Surrogate-model predictions

Compound, Theory, Remark, Ideal work of separation [J/m2]
Cu(100) (Fm-3m)/NdCd(110) (Pm-3m) junction, ML-estimated r2SCAN+rVV10, -, 2.53
ZrB12(100) (Fm-3m)/MgIn2S4(100) (Fd-3m) junction, ML-estimated r2SCAN+rVV10, this method failed a lab check: work of separation, 1.5